Machine-learning estimates, not calculations

1. rhombohedral SbI3(0001) on top of cubic GeTe(111): estimated r2SCAN+rVV10 interface separation energy 0.33 J m-2
2. rhombohedral PtCoO2(01-12) on top of cubic BeS(110): estimated r2SCAN+rVV10 (remark: this method failed a lab check: work of separation) interface separation energy 0.82 J m-2
3. cubic V3Sb(100) on top of tetragonal Ti5Se4(110): estimated r2SCAN+rVV10 interface separation energy 1.77 J m-2
4. hexagonal Pd2Ge(10-10) on top of cubic HfO2(110): estimated r2SCAN+rVV10 (remark: this method failed a lab check: work of separation) interface separation energy 1.28 J m-2